Estimates for ideal, clean interfaces

At the surrogate r²SCAN+rVV10 level, Fm-3m CeO2(110) on I41/a BaAu2O4(112) shows an interfacial work of separation of 1.7 J/m^2.
According to surrogate r²SCAN+rVV10, Rh(111) deposited on AlF₃(112̄0) (remark: this method failed a lab check: a work of adhesion's change between two substrates) has an interfacial work of separation of 0.3 J/m^2.
At the surrogate r²SCAN+rVV10 level, perovskite LaRhO₃(100) on a perovskite NdScO₃(100) substrate shows an interfacial work of separation of 3.2 J/m^2.
According to surrogate r²SCAN+rVV10, cubic CaF₂(111) on a TiO₂(101) [I4₁/amd] substrate has an interfacial work of separation of 0.7 J/m^2.
At the surrogate r²SCAN+rVV10 level, FeB-type ZrGe(110) on a tetragonal FePt(100) substrate shows an interfacial work of separation of 3.3 J/m^2.
According to surrogate r²SCAN+rVV10, fcc Au(111) on a cubic ZnAl₂O₄(111) substrate (remark: this method failed a lab check: work of separation) has an interfacial work of separation of 1.7 J/m^2.
At the surrogate r²SCAN+rVV10 level, cubic CoGa(110) on a Td-TaIrTe₄(001) substrate shows an interfacial work of separation of 0.7 J/m^2.
At the surrogate r²SCAN+rVV10 level, P63/mmc Re(0001) on Fm-3m Cu(110) shows an interfacial work of separation of 3.6 J/m^2.
According to surrogate r²SCAN+rVV10, cubic SnF₃(110) on a cubic CoO(100) substrate has an interfacial work of separation of 1 J/m^2.
At the surrogate r²SCAN+rVV10 level, tetragonal YSi₂(101) on a hexagonal Zr(101̄0) substrate shows an interfacial work of separation of 3.4 J/m^2.
At the surrogate r²SCAN+rVV10 level, cubic SrF₂(110) on an orthorhombic SiS₂(010) substrate shows an interfacial work of separation of 0.2 J/m^2.
According to surrogate r²SCAN+rVV10, CrB-type TaB(111) on a cubic NbN(100) substrate has an interfacial work of separation of 3.2 J/m^2.
According to surrogate r²SCAN+rVV10, tetragonal CuAl₂(101) on a cubic ScPd₃(100) substrate has an interfacial work of separation of 3.7 J/m^2.
At the surrogate r²SCAN+rVV10 level, hexagonal AlB₂(0001) on a tetragonal Sr₄As₂O(101) substrate (remark: this method failed a lab check: work of separation) shows an interfacial work of separation of 1.1 J/m^2.
At the surrogate r²SCAN+rVV10 level, Pm-3m NbIr3(111) on F-43m CdTe(111)A (remark: this method failed a lab check: work of separation) shows an interfacial work of separation of 1.5 J/m^2.
At the surrogate r²SCAN+rVV10 level, CsCl-type YbIn(111) on a face-centered cubic Ag(111) substrate shows an interfacial work of separation of 1.9 J/m^2.
At the surrogate r²SCAN+rVV10 level, hexagonal Hf(0001) on a B2 YAg(100) substrate shows an interfacial work of separation of 2.8 J/m^2.
According to surrogate r²SCAN+rVV10, TiSi₂(001) [Cmcm] on a PbFCl-type NdSF(001) substrate (remark: this method failed a lab check: work of separation) has an interfacial work of separation of 0.9 J/m^2.
At the surrogate r²SCAN+rVV10 level, Pmc21 ScAlN2(010) [wurtzite (10-10)] on Fm-3m KBr(100) shows an interfacial work of separation of 0.6 J/m^2.
At the surrogate r²SCAN+rVV10 level, hexagonal Tb(0001) on a hexagonal Hf₅Ge₃(101̄1) substrate shows an interfacial work of separation of 3 J/m^2.
According to surrogate r²SCAN+rVV10, Pm-3m ScRh3(100) on R-3m TlSbTe2(0001) (remark: this method failed a lab check: work of separation) has an interfacial work of separation of 1.5 J/m^2.
According to surrogate r²SCAN+rVV10, tetragonal Ba₂ZrO₄(001) on an orthorhombic BaCl₂(100) substrate has an interfacial work of separation of 0.3 J/m^2.
At the surrogate r²SCAN+rVV10 level, Fm-3m Pt(100) on Fm-3m Co2MnGe(100) shows an interfacial work of separation of 5.4 J/m^2.
According to surrogate r²SCAN+rVV10, perovskite Ti₃AlN(110) on a tetragonal InGaAs₂(112) [zincblende (110)] substrate (remark: this method failed a lab check: work of separation) has an interfacial work of separation of 3.2 J/m^2.